Neural-network predictions for materials that may not exist:

Formula, Symmetry, Method, Result
P63/mmc MnBi(10-10) on Pm-3m TiTc(110), -, ML-r2SCAN+rVV10, work function of MnBi minus that of TiTc -0.2 eV
Bi2NiFeHf2, I-42d, ML-r2SCAN meta-GGA, hole effective mass along c 1.9 mₑ